Approximate values from a learned model for known or invented materials.

monoclinic rubidium hydrogen sulphate (RbHSO4) (P2_1/c) / ML-r2SCAN / static dielectric constant ε0: 5.30